MgSn2Ru9 (P6_3/mmc, no. 194), (10-10) facet / ML-r2SCAN+rVV10 / specific surface energy 1.9 J m-2